Properties predicted by machine learning for real and hypothetical materials (not calculations):

## Zr8Ca3Sr21O40 (space group #62)
ML-r2SCAN results
electron effective mass: 0.8 m_e

## cubic PbTiO3 (110)/CaHI (001)
ML-r2SCAN+rVV10 with HSE06 band edges results
valence offset (film less substrate): 0.5 eV

## CuC2N3 (space group #63), C-site Si (SiC)
ML-DD-RSH-CAM results
remark: further charges may be stable
transition level above valence band (0/-1): 3.1 eV

## Rh3Sn2Y4Sr5 (space group #216)
ML-r2SCAN results
estimated band gap: 0.0 eV

## Cs2Ga6Si3Te14 (space group P-3m1), (01-11) surface
ML-r2SCAN+rVV10 results
surface energy: 0.3 J/m2

## Pnma SrRuO3(010) on R-3c AlF3(01-12)
ML-r2SCAN+rVV10 with HSE06 band edges results
remark: this method failed a lab check
electron barrier: 3.6 eV

## WCaO4 (space group #12)
ML-r2SCAN+U+rVV10 results
remark: without LO-TO splitting
highest zone-center phonon: 1006 cm-1

## W3Nb7 (space group C2/m), (001) surface
ML-r2SCAN results
work function: 3.8 eV